Machine-learning estimates, not calculations

compound & symmetry & case & functional & remark & result \\
\hline
wurtzite AlN & P63mc & Mg-on-Al substitution and one Cr atom in an interstitial position on neighbouring sites & estimated HSE06 & shallow levels aren't counted & ε(+2/+1) referenced to the valence band edge 0.85 eV \\
monoclinic ZrO2 & - & complex of one In atom in place of a host Zr atom and interstitial Cl at nearest-neighbour separation & ML-HSE06 & - & binding energy (positive if they attract) (In_Zr(-1) + Cl_i(+1) → In_Zr–Cl_i(0)) 0.64 eV \\
bixbyite Sc2O3 & - & Na_Sc-V_O complex & ML-predicted HSE06 & shallow levels aren't counted & transition level above valence band (-1/-2) 5.06 eV \\
InGaZnO4 & P2/m & Zr on the In site beside N substituting for O, an ordered alloy & surrogate HSE06 & shallow levels aren't counted & energy of the +5/+1 transition above the valence band top 0.72 eV \\
hexagonal BN & - & C on N's site next to interstitial Cu & ML-predicted HSE06 & shallow levels aren't counted & ε(0/-2) above the valence band maximum 5.46 eV \\
diamond cubic Si & Fd-3m & phosphorus replacing a silicon atom paired with a copper interstitial & ML-HSE06 & - & binding energy (attraction positive) for P_Si(+1) + Cu_i(0) → P_Si–Cu_i(+1) 0.05 eV \\
In2O3 & - & B on interstitial sites with charge -1, bixbyite & ML-predicted r2SCAN & - & migration energy 2.01 eV \\
θ-Al2O3 & - & Ca on Al's site next to interstitial Cl & ML-HSE06 & - & fixed-charge binding energy for Ca_Al(-1) + Cl_i(-1) → Ca_Al–Cl_i(-2) 0.21 eV \\
wurtzite BeO & - & Se substituting for O in the first coordination shell of the H interstitial & ML-HSE06 & - & stabilization energy of the pair in Se_O(+1) + H_i(+1) → Se_O–H_i(+2) -0.47 eV \\
monoclinic HfO2 & P21/c & Be replacing a Hf atom paired with a Ti_Hf substitution & estimated HSE06 & - & binding energy (positive if they attract) (between neutral defects) 0.44 eV \\
wurtzite GaN & - & Y on the Ga sublattice immediately neighbouring one N atom in an interstitial position & surrogate HSE06 & shallow levels aren't counted & location of ε(+3/+2) above the valence band edge 0.09 eV \\
BAs & F-43m & migration of interstitial Si, zinc-blende, charge 0 & estimated r2SCAN & - & activation energy for migration 1.33 eV \\
HfZrO4 & Pc & complex of a Ga_Zr substitution and an indium atom occupying a hafnium site, an ordered alloy & ML-estimated HSE06 & - & binding energy, neutral complex from neutral partners 0.82 eV \\
β-Ga2O3 & - & substitutional B on the Ga site paired with N on the O sublattice at nearest-neighbour distance & ML-estimated HSE06 & - & association energy for B_Ga(+1) + N_O(+4) + h⁺ → B_Ga–N_O(+6) 1.88 eV \\
quartz (SiO2) & P3221 & Te on O's site next to interstitial O & estimated HSE06 & - & binding energy (positive if they attract) (Fermi level at the valence band's top) 2.49 eV \\
TaC & Fm-3m & vacancy-mediated palladium diffusion, rock-salt, on C's site, paired with a vacancy of C & surrogate r2SCAN & - & kinetic barrier to long-range diffusion 3.92 eV \\
sphalerite-type CdTe & - & titanium atom occupying a cadmium site paired with a copper interstitial & surrogate HSE06 & - & binding energy in the neutral charge state 0.24 eV \\
litharge-type SnO & - & substitutional Ti on the Sn site with a single S atom replacing O as its nearest neighbour & ML-predicted HSE06 & - & binding energy (positive if they attract) (Fermi level at mid-gap) 0.03 eV \\
GaP & F-43m & Te migration by the vacancy mechanism, zinc-blende, on P's site, paired with a vacancy of P, charge +2 & ML-HSE06 & - & long-range migration barrier 2.94 eV \\
diamond-cubic Ge & - & complex of one F atom in an interstitial position and Te at a site normally held by Ge at nearest-neighbour separation & ML-predicted HSE06 & - & binding energy (positive if they attract) (between neutral defects) 1.54 eV \\
zinc-blende GaAs & - & nearest-neighbor pair of a Li interstitial and S in place of one As atom & estimated HSE06 & - & binding energy for S_As(+1) + Li_i(+1) → S_As–Li_i(+2) -0.44 eV \\
2H-MoS2 & P63/mmc & S at an interstitial site as a nearest neighbour of Cl substituting for S & ML-predicted HSE06 & - & Fermi-level-dependent binding energy at the valence band's top -0.12 eV \\
MgO & Fm-3m & Na at a site normally held by Mg next to the Re-on-Mg substitution & surrogate HSE06 & shallow levels aren't counted & ε(0/-1) − E_V 5.28 eV \\
3C-SiC & - & W on interstitial sites in the +2 charge state & ML-estimated r2SCAN & - & activation energy for migration 2.16 eV \\
rutile GeO2 & - & Sb_Ge-Ta_Ge complex & ML-HSE06 & - & complex binding energy, Sb_Ge(+1) + Ta_Ge(+1) + 2 e⁻ → Sb_Ge–Ta_Ge(0) -0.22 eV \\
sinoite (Si2N2O) & - & substitutional Te on the O sublattice beside La on the Si site & ML-HSE06 & - & binding energy evaluated at the conduction band's bottom -0.6 eV \\
cubic Y2O3 & - & Be substituting for Y immediately neighbouring K at an interstitial site & ML-predicted HSE06 & shallow levels aren't counted & transition level above valence band (+2/+1) 0.8 eV \\
fluorite CeO2 & - & Al_Ce-C_Ce complex & ML-predicted HSE06 & shallow levels aren't counted & 0/-1 level, VBM-referenced 1.15 eV \\
cubic CaF2 & - & complex of Sc occupying one Ca site and interstitial F at nearest-neighbour separation & surrogate HSE06 & shallow levels aren't counted & depth of the 0/-1 level below the CBM 0.91 eV \\
ZrN & Fm-3m & B_N bound to a nearest-neighbour N vacancy, rock-salt & ML-predicted r2SCAN & - & diffusion barrier 4.17 eV \\
CuAu-I ordered InGaAs2 & P-4m2 & Sr on the In sublattice with S at a site normally held by As as its nearest neighbour, an ordered alloy & estimated HSE06 & - & binding energy when E_F lies at the valence band's top 0.68 eV \\
rutile SnO2 & - & Nb on Sn's site next to P on O's site & ML-estimated HSE06 & - & binding energy in the neutral charge state 1.35 eV \\